Machine-learning estimates, not calculations

Formula  Symmetry  Case  Functional  Migration barrier [eV]
trigonal GeO2  P3_121, trigonal  S(i) diffusion, α-quartz, 2- charge state  surrogate DFT-r2SCAN  0.53
hexagonal SiC  P6_3mc, hexagonal  silicon-vacancy-assisted migration of silicon-site yttrium, 4H, 1- charge state  ML-estimated DFT-r2SCAN  4.44
cubic CaF2  Fm-3m, cubic  calcium-vacancy-assisted migration of calcium-site germanium, fluorite-type, neutral charge state  ML-estimated DFT-r2SCAN  2.03
monoclinic Al2O3  C2/m, monoclinic  aluminum-vacancy-assisted migration of aluminum-site niobium, θ-phase, 1- charge state  estimated DFT-r2SCAN  2.82